Machine-learned estimates follow: all values approximate what the named method would give, and none is a calculation or measurement. Some random noise has been added.

System: a Se_{Si}-Ba_{Ge} pair in zinc-blende SiGe (an ordered alloy); functional: surrogate HSE06; binding energy (positive if they attract) (between neutral defects): 2.69 eV.
Surrogate HSE06 puts the association energy (positive means attraction) for neutral pair from neutral constituents for the Mg-Ba pair (Mg(Si)–Ba(Si)) in zinc-blende Si0.5Ge0.5 (ordered arrangement of the alloy atoms) at about 1.08 eV.
Result for a single H interstitial bound to a vacancy decorated with two Bi on adjacent substitutional sites in diamond-cubic Ge, surrogate HSE06 level, sequential binding energy (energy with which the preformed neutral cluster holds one further neutral interstitial): about 2.1 eV.
The value we adopt for the surrogate HSE06 trapping energy (energy released when the neutral cluster binds one more neutral interstitial) of the Mg3V cluster in α-Ge with an extra Na atom between lattice sites attached is about 1.6 eV.
If surrogate HSE06 is used for a pair made of Si-site O and the Pt interstitial in zinc-blende Si0.5Ge0.5 (ordered arrangement of the alloy atoms), the resulting pairing energy (neutral defects, energy released on pairing) is about 1.8 eV.
Surrogate HSE06 puts the association energy (isolated defects minus complex) for neutral pair from neutral constituents for Au on Ge's site next to vanadium on Si's site in zinc-blende SiGe (F-43m, an ordered alloy) at 1.1 eV.
The binding energy (positive if they attract) (between neutral defects) that surrogate HSE06 assigns to Br on Ge's site next to interstitial W in diamond-cubic Ge (Fd-3m) is about 1.98 eV.
The table lists the surrogate HSE06 interstitial trapping energy (energy before capture minus energy after, neutral charge states throughout) for a single Pd interstitial attached to a single Sb4V defect in Ge as about 1.7 eV.
Going by surrogate HSE06, the full dissociation energy (cost of separating the cluster into a vacancy and individual dopants, all neutral) for a vacant site bordered by one Sn and three Al in substitutional positions in diamond cubic Si should be about 4.4 eV.
The predicted association energy (isolated defects minus complex) for neutral pair from neutral constituents for tantalum replacing germanium neighboring bromine replacing silicon (Ta_{Ge}–Br_{Si}) in zinc-blende Si0.5Ge0.5 (ordered arrangement of the alloy atoms), using surrogate HSE06, is 1.4 eV.
What does surrogate HSE06 give for the binding energy (positive if they attract) (between neutral defects) of the W<sub>Si</sub>-Pd<sub>Ge</sub> associate in zinc-blende SiGe (an ordered alloy)? 0.8 eV.
For Br substituting for Ge next to Sc substituting for Ge in zinc blende SiGe (modeled as an ordered alloy), we find the surrogate HSE06 complex binding energy (neutral pair from neutral constituents, energy released on pairing) to be 0.9 eV.
Surrogate HSE06 E_bind for neutral defects (energy cost of separating the pair) for a pair made of a vanadium interstitial and a N dopant on a Si site in zinc blende Si0.5Ge0.5 (an ordered alloy): about 3.0 eV.
The surrogate HSE06 functional places the E_bind (energy cost of separating the pair) for neutral pair from neutral constituents for Mo on Si's site next to Ta on Si's site in diamond cubic Si (Fd-3m) at about 3.01 eV.
Density functional theory with surrogate HSE06 puts the binding energy for neutral pair from neutral constituents (energy cost of separating the pair) for a Pt–W defect pair (Pt$_{Ge}$–W$_{i}$) in zincblende SiGe (alloy in an ordered configuration) at about 1.4 eV.
